Learned estimates of DFT results for real and hypothetical materials (not calculations):

an ML model of a dielectric-dependent hybrid+SOC gives a SrZrO₃/SrSnO₃ heterostructure grown on SrTiO₃(001) (remark: this method failed a lab check) a hole barrier from SrZrO₃ into SrSnO₃ of 0.31 eV.

ML-DFT-r2SCAN gives the (100) surface of Cd3TeS2 [C2] a valence band maximum below the vacuum level of 5.90 eV.

ML-RPBE predicts that Pt(NO₃)₂(100) surface [#14] has a DFT-RPBE adsorption energy E_ads of Cl of 0.69 eV.

ML-DFT-HSE06 predicts that Sr2Mo4S5O5 [R3m] has an estimated bandgap of 1.83 eV.

ML-r²SCAN+rVV10 with HSE06 band edges predicts that IrO₂(110) (P4₂/mnm) on an AlGaN₂(010) (Pmc2₁) [wurtzite (10-10)] substrate, coincidence cell 4 (remark: this method failed a lab check) has a φBn of 2.73 eV.

ML-DFT-HSE06 predicts that KAlHf₃O₈ [#10] has an estimated bandgap of 5.87 eV.

ML-r²SCAN and r²SCAN+rVV10 predicts that Ga2GeSe4 [P-3m1] has a static relative permittivity of 22.1.

ML-DFT-r2SCAN predicts that CaZnO₂ [#115] has a B0 of 105 GPa.

ML-r²SCAN+U predicts that SrHgF₆ [#2] (remark: without LO-TO splitting) has a maximum zone-center phonon frequency (no LO-TO splitting) of 535 cm^-1.

ML-r²SCAN+U and HSE06 gives MnV2O5 [C2/c] a static relative permittivity of 21.9.

ML-r²SCAN+rVV10 with HSE06 band edges predicts that the BeS(110) (F4̄3m)/Ag₃PO₄(110) (P4̄3n) heterojunction has a hole barrier from BeS into Ag₃PO₄ of 0.04 eV.

ML-DFT-r2SCAN gives Sc₂IrSi [#194] an electrical resistivity at 300 K of 53 μΩ·cm.